Machine-learning estimates, not calculations

We ran surrogate r²SCAN+rVV10 on V₂AlC (0001) covered by Pt₂B (0001) and found that its work of separation is 5.59 J/m². When Rh(001) on MgCO3(10−14) (calcite structure) is calculated with surrogate r²SCAN+rVV10 (remark: this method failed a lab check: a work of adhesion's change between two substrates), the work of separation is 0.71 J/m². When Immm Li2PdO2(001) on Cmcm Sr3Sn2O7(100) is calculated with surrogate r²SCAN+rVV10, the work of separation is 0.86 J/m². We ran surrogate r²SCAN+rVV10 on the BN (0001) (layered boron nitride type)–Mg (0001) interface (remark: this method failed its lab check) and found that its work of separation is 0.23 J/m². We ran surrogate r²SCAN+rVV10 on Zr(0001) on B-ended VB2(0001) (aluminium diboride structure) (remark: this method has passed no lab check, and failed one on pairs that react) and found that its work of separation is 5.92 J/m². When IrF₃ (101̄1) covered by NaH (100) is calculated with surrogate r²SCAN+rVV10, the work of separation is 2.45 J/m². We ran surrogate r²SCAN+rVV10 on LaOF (001) covered by BiInO₃ (010) and found that its work of separation is 1.28 J/m². We ran surrogate r²SCAN+rVV10 on Cmcm HfGe2(010) on P-31c Ti6O(0001) and found that its work of separation is 4.57 J/m². When Ca₄Bi₂O (001) covered by BaSe₃ (001) is calculated with surrogate r²SCAN+rVV10, the work of separation is 0.63 J/m². When PtSi (100) covered by Mg (101̄1) is calculated with surrogate r²SCAN+rVV10, the work of separation is 2.47 J/m². We ran surrogate r²SCAN+rVV10 on Im-3m Nb(110) on I4/m Ta4N5(100) and found that its work of separation is 3.79 J/m². When Fm-3m ThP(100) on R-3m CdCN2(11-20) is calculated with surrogate r²SCAN+rVV10 (remark: this method failed a lab check: work of separation), the work of separation is 1.08 J/m². We ran surrogate r²SCAN+rVV10 on Fm-3m LaTe(100) on R-3m MgCN2(01-12) (remark: this method failed a lab check: work of separation) and found that its work of separation is 0.7 J/m². When Pm-3m KTaO3(110) on P21/c Pb2O3(100) is calculated with surrogate r²SCAN+rVV10, the work of separation is 0.8 J/m². We ran surrogate r²SCAN+rVV10 on Cu(001) on B-ended AlB2(0001) (aluminium diboride structure) (remark: this method has passed no lab check, and failed one on pairs that react) and found that its work of separation is 3.28 J/m². When PbBr₂ (001) covered by Th₂N₂Te (101) is calculated with surrogate r²SCAN+rVV10, the work of separation is 0.64 J/m². We ran surrogate r²SCAN+rVV10 on P63/mmc Hf(0001) on Pm-3m VRh3(110) and found that its work of separation is 5.27 J/m². When the fluorite-type CeO₂ (110)–Zn (0001) interface is calculated with surrogate r²SCAN+rVV10 (remark: this method failed a lab check: a work of adhesion's change between two substrates), the work of separation is 1.31 J/m². When cubic ZnS (110) covered by CsS (011) is calculated with surrogate r²SCAN+rVV10, the work of separation is 0.25 J/m². We ran surrogate r²SCAN+rVV10 on Cu₂CdSiTe₄ (001) covered by InGaSb₂ (100) [zincblende (110)] and found that its work of separation is 0.42 J/m². When TcP₃ (100) covered by Ir (100) is calculated with surrogate r²SCAN+rVV10 (remark: this method failed a lab check: work of separation), the work of separation is 4.34 J/m². We ran surrogate r²SCAN+rVV10 on LiAlGe (110) covered by TiSi (110) (remark: this method failed a lab check: work of separation) and found that its work of separation is 1.64 J/m². We ran surrogate r²SCAN+rVV10 on Pm-3m CsAu(110) on I41/amd TiO2(101) and found that its work of separation is 0.49 J/m². When TiW (111) [bcc (111)] covered by ZrW₂ (100) is calculated with surrogate r²SCAN+rVV10, the work of separation is 5.3 J/m². When the SiO₂ (100) (rutile type)–NiAl (110) interface is calculated with surrogate r²SCAN+rVV10 (remark: this method failed a lab check: a work of adhesion's change between two substrates), the work of separation is 0.28 J/m². We ran surrogate r²SCAN+rVV10 on Cu (110) covered by Ti₃Se₄ (112̄0) and found that its work of separation is 1.23 J/m². We ran surrogate r²SCAN+rVV10 on HfSiS (001) covered by MgAg (100) and found that its work of separation is 0.95 J/m². When Pnma SrCaGe(001) on P4/nmm SrHCl(001) is calculated with surrogate r²SCAN+rVV10, the work of separation is 0.33 J/m². When BaZrO₃ (100) covered by hexagonal BN (0001) is calculated with surrogate r²SCAN+rVV10, the work of separation is 0.52 J/m². We ran surrogate r²SCAN+rVV10 on P-3m1 SrMg2Bi2(10-11) on Pnma CaH2(011) and found that its work of separation is 0.99 J/m². We ran surrogate r²SCAN+rVV10 on the rock salt-type SrO (001)–Cd (0001) interface (remark: this method failed a lab check: a work of adhesion's change between two substrates) and found that its work of separation is 0.72 J/m². We ran surrogate r²SCAN+rVV10 on K₃Bi (0001) covered by AuZn (111) (remark: this method failed a lab check: work of separation) and found that its work of separation is 1.05 J/m².